Estimates for ideal, clean interfaces

| compound | functional | remark | ideal work of separation [J/m2] |
|---|---|---|---|
| P63/m Nb3Te4(10-10)/I41/a BaMoO4(101) | ML-predicted r2SCAN+rVV10 | this method failed a lab check: work of separation | 0.94 |
| Cmcm NiB(010)/Pm-3m HoRh(100) | ML-predicted r2SCAN+rVV10 | - | 3.81 |
| I4/mcm Ir3Si(101) on I4/mcm V5Si3(110) | ML-predicted r2SCAN+rVV10 | - | 5.39 |
| TiN(001) (rock salt type)–Ce(111) interface | ML-predicted r2SCAN+rVV10 | this method has passed no lab check, and failed one on pairs that react | 2.2 |
| Pm-3m UO3(110) on Pnma LaRhO3(001) | ML-predicted r2SCAN+rVV10 | - | 2.59 |
| Pm-3m MgAu(111)/Fm-3m CaF2(111) | ML-predicted r2SCAN+rVV10 | this method failed a lab check: work of separation | 0.6 |
| Pnma GdScO3(100)/Pnma SrSnO3(001) | ML-predicted r2SCAN+rVV10 | - | 3 |
| I4/mcm Ta2Si(112)/I41/a BaAu2O4(110) | ML-predicted r2SCAN+rVV10 | this method failed a lab check: work of separation | 4.48 |
| P21/m ZrTe3(10-1)/P-3m1 Ag2F(10-10) | ML-predicted r2SCAN+rVV10 | - | 0.84 |
| Cmcm Pd3S(111)/C2/m Ga4GeO8(20-1) | ML-predicted r2SCAN+rVV10 | this method failed a lab check: work of separation | 0.93 |
| Pbam Bi2Al4O9(100) on P42/mnm CoF2(100) | ML-predicted r2SCAN+rVV10 | - | 0.4 |
| Pmmn RuB2(001)/Pm-3n Nb3Te(111) | ML-predicted r2SCAN+rVV10 | - | 4.4 |
| P-3m1 Pr2O3(0001)/P63/mmc K3P(10-10) | ML-predicted r2SCAN+rVV10 | - | 0.37 |
| Fd-3m Mg2GeO4(110)/Pm-3m CsCl(110) | ML-predicted r2SCAN+rVV10 | - | 1.08 |
| Ce(001) on LiAlO2(100) (γ-LiAlO2 structure) | ML-predicted r2SCAN+rVV10 | this method failed a lab check: a work of adhesion's change between two substrates | 0.66 |
| Pm-3m YMg(110) on Pa-3 SrN2O6(110) | ML-predicted r2SCAN+rVV10 | this method failed a lab check: work of separation | 3.32 |